Rough figures, taken from calculations and perturbed at random.

Method: approximate DFT-r2SCAN; property: bulk-to-interface segregation energy ΔE_seg (In0.5Ga0.5As bulk reference); structure: O in place of As at the interface of In0.5Al0.5As on In0.5Ga0.5As(001) (1.44×10¹⁴ per cm²); value: about -0.96 eV.
The approximate DFT-r2SCAN prediction for the bulk-to-interface segregation energy ΔE_seg (AlAs bulk reference) of a substitutional Sn impurity (Al or Ga site) at the AlAs/GaAs(001) interface (1.56×10¹⁴ per cm²) is about 0.03 eV.
Next is Cu as an interstitial at the interface of Ge on Si(110) (1.59×10¹⁴ per cm²) (remark: another sort of site lies lower), where approximate DFT-HSE06 puts the energy change on moving the impurity from bulk silicon to the interface at about 0.06 eV.
Note that the approximate DFT-r2SCAN energy change on moving the impurity from bulk silicon to the interface for arsenic substituted for germanium or silicon at the interface of Si0.5Ge0.5 grown on Si(001) (0.84×10¹⁴ per cm²) (remark: the alloy is an ordered stand-in) is about -0.05 eV.
Q: What is the approximate DFT-HSE06 bulk-to-interface segregation energy ΔE_seg (In0.25Ga0.75N bulk reference) for a substitutional Be impurity (Ga or In site) at the In0.25Ga0.75N/GaN(0001) interface (2.85×10¹⁴ per cm²)? A: about 0.00 eV.
If you need the bulk-to-interface segregation energy ΔE_seg (Si0.5Ge0.5 bulk reference) for gallium substituted for germanium or silicon at the interface of Si0.5Ge0.5 grown on Si(111) (0.65×10¹⁴ per cm²) (remark: the alloy is an ordered stand-in), approximate DFT-r2SCAN gives about 0.1 eV.
The approximate DFT-HSE06 functional places the bulk-to-interface segregation energy ΔE_seg (Si0.25Ge0.75 bulk reference) for Al in place of Ge or Si at the interface of Ge on Si0.25Ge0.75(001) (1.59×10¹⁴ per cm²) (remark: the alloy is an ordered stand-in) at -0.02 eV.
Entry for the In0.25Ga0.75As/GaAs(001) heterojunction with an interfacial Sb_As defect (1.56×10¹⁴ per cm²): approximate DFT-HSE06 bulk-to-interface segregation energy ΔE_seg (In0.25Ga0.75As bulk reference) = 0.0 eV.
Evaluating the energy change on moving the impurity from bulk silicon to the interface for Te in place of Ge or Si at the interface of Si0.5Ge0.5 on Si(111) (1.95×10¹⁴ per cm²) (remark: the alloy is an ordered stand-in) with approximate DFT-r2SCAN gives about 0.05 eV.
For the bulk-to-interface segregation energy ΔE_seg (GaSb bulk reference) of the InAs/GaSb(001) heterojunction with an interfacial Sc_Ga defect (1.33×10¹⁴ per cm²), approximate DFT-r2SCAN yields about -0.08 eV.
If approximate DFT-HSE06 is used for an interstitial O atom at the GaP-on-Si(001) interface (1.69×10¹⁴ per cm²), the resulting energy change on moving the impurity from bulk silicon to the interface is -0.22 eV.
Based on approximate DFT-HSE06, the bulk-to-interface segregation energy ΔE_seg (In0.5Al0.5As bulk reference) for Zn substituting for Al, Ga or In at the In0.5Al0.5As/In0.5Ga0.5As(001) interface (1.44×10¹⁴ per cm²) is estimated at -0.1 eV.
Modelling the Al0.25Ga0.75N/GaN(0001) heterojunction with an interfacial P_N defect (2.85×10¹⁴ per cm²) with approximate DFT-r2SCAN, one finds that the bulk-to-interface segregation energy ΔE_seg (GaN bulk reference) is -0.01 eV.
Result for a substitutional Sn impurity (Al or In site) at the In0.5Al0.5As/InP(001) interface (0.72×10¹⁴ per cm²), approximate DFT-r2SCAN level, bulk-to-interface segregation energy ΔE_seg (InP bulk reference): about 0.02 eV.
For Be in place of Ge or Si at the interface of Si0.75Ge0.25 on Si(110) (0.6×10¹⁴ per cm²) (remark: the alloy is an ordered stand-in), the approximate DFT-r2SCAN bulk-to-interface segregation energy ΔE_seg (Si0.75Ge0.25 bulk reference) is 0.04 eV.
